Estimates for ideal, clean interfaces

At the ML-estimated r²SCAN+rVV10 level, a Cu<sub>3</sub>Au(111)/corundum-structured In<sub>2</sub>O<sub>3</sub>(01−12) stack (remark: this method failed a lab check: a work of adhesion's change between two substrates) shows an interfacial work of separation of 1.58 J/m².
At the ML-estimated r²SCAN+rVV10 level, a La(111)/Ta<sub>2</sub>C(01−11) stack (remark: this method has passed no lab check, and failed one on pairs that react) shows an interfacial work of separation of 2.64 J/m².
According to ML-estimated r²SCAN+rVV10, marcasite-type NiSb<sub>2</sub>(010) on a hexagonal Hf(0001) substrate has an interfacial work of separation of 2.58 J/m².
According to ML-estimated r²SCAN+rVV10, B1 NdTe(100) on an orthorhombic Cu<sub>3</sub>Sn(021) substrate has an interfacial work of separation of 1.35 J/m².
At the ML-estimated r²SCAN+rVV10 level, tetragonal Ta<sub>2</sub>B(001) on a trigonal Te(10-10) substrate (remark: this method failed a lab check: work of separation) shows an interfacial work of separation of 3.31 J/m².
At the ML-estimated r²SCAN+rVV10 level, chalcopyrite MgGeAs<sub>2</sub>(110) on a cubic SrCl<sub>2</sub>(111) substrate shows an interfacial work of separation of 0.38 J/m².
At the ML-estimated r²SCAN+rVV10 level, a W(110)/TiAl-terminated Ti<sub>3</sub>AlC(001) stack (remark: this method has passed no lab check, and failed one on pairs that react) shows an interfacial work of separation of 4.16 J/m².
At the ML-estimated r²SCAN+rVV10 level, cubic ZnGa<sub>2</sub>O<sub>4</sub>(110) on an antifluorite K<sub>2</sub>Te(110) substrate shows an interfacial work of separation of 0.93 J/m².
At the ML-estimated r²SCAN+rVV10 level, cubic HoTl(111) on a hexagonal Be(0001) substrate shows an interfacial work of separation of 2.18 J/m².
At the ML-estimated r²SCAN+rVV10 level, cubic CoSi(110) on a tetragonal Hf<sub>5</sub>Te<sub>4</sub>(100) substrate shows an interfacial work of separation of 1.47 J/m².
At the ML-estimated r²SCAN+rVV10 level, rhombohedral RbHoO<sub>2</sub>(10-14) on a rhombohedral BiAlO<sub>3</sub>(11-20) substrate shows an interfacial work of separation of 1.39 J/m².
At the ML-estimated r²SCAN+rVV10 level, orthorhombic Nb<sub>2</sub>C(011) on a bcc Cr(110) substrate shows an interfacial work of separation of 3.11 J/m².
According to ML-estimated r²SCAN+rVV10, Pm-3m BaMoO3(110) on Pbam Bi2Al4O9(010) (remark: this method failed a lab check: work of separation) has an interfacial work of separation of 0.92 J/m².
At the ML-estimated r²SCAN+rVV10 level, P4/mmm FeNi(101) on F-43m InAs(111)A (remark: this method failed a lab check: work of separation) shows an interfacial work of separation of 2 J/m².
According to ML-estimated r²SCAN+rVV10, hexagonal LaZn<sub>5</sub>(0001) on a tetragonal PaAs<sub>2</sub>(001) substrate has an interfacial work of separation of 1.6 J/m².
According to ML-estimated r²SCAN+rVV10, P42/mnm IrO2(101) on Pm-3m ZrIr3(100) has an interfacial work of separation of 4.37 J/m².
At the ML-estimated r²SCAN+rVV10 level, hexagonal Co(0001) on a hexagonal Ru(0001) substrate shows an interfacial work of separation of 4.7 J/m².
At the ML-estimated r²SCAN+rVV10 level, 1T-PtTe<sub>2</sub>(0001) on a trigonal Ag<sub>2</sub>F(01-11) substrate shows an interfacial work of separation of 0.84 J/m².
At the ML-estimated r²SCAN+rVV10 level, orthorhombic V<sub>3</sub>B<sub>4</sub>(110) on a 3R-CuCrO<sub>2</sub>(1-102) substrate (remark: this method failed a lab check: work of separation) shows an interfacial work of separation of 2.23 J/m².
According to ML-estimated r²SCAN+rVV10, TiSi<sub>2</sub>(111) [Fddd] on a rhombohedral RbTmS<sub>2</sub>(10-14) substrate (remark: this method failed a lab check: work of separation) has an interfacial work of separation of 0.7 J/m².
At the ML-estimated r²SCAN+rVV10 level, R3c BiFeO3(11-20) on Fm-3m NaI(110) shows an interfacial work of separation of 0.6 J/m².
At the ML-estimated r²SCAN+rVV10 level, spinel ZnCr<sub>2</sub>O<sub>4</sub>(110) on a cubic TiCoSb(110) substrate shows an interfacial work of separation of 2.48 J/m².
According to ML-estimated r²SCAN+rVV10, hexagonal MoP(10-11) on a hexagonal HfB<sub>2</sub>(11-20) substrate has an interfacial work of separation of 3.66 J/m².
At the ML-estimated r²SCAN+rVV10 level, Pm-3m Pd3Sn(110) on Cmcm InVO4(010) (remark: this method failed a lab check: work of separation) shows an interfacial work of separation of 1.32 J/m².